Estimates for ideal, clean interfaces

hexagonal Mg(10-11) with a hexagonal Tb(0001) overlayer by estimated r²SCAN+rVV10 → work of separation 1.88 J/m²
tetragonal Sn(101) with a tetragonal Mo3B2(110) overlayer by estimated r²SCAN+rVV10 → work of separation 3.2 J/m²
trigonal HfTe2(0001) with a cubic LaH2(111) overlayer by estimated r²SCAN+rVV10 → work of separation 1.53 J/m²
trigonal Ba3MgNb2O9(11-20) with a cubic Sc4C3(110) overlayer by estimated r²SCAN+rVV10 → work of separation 1.99 J/m²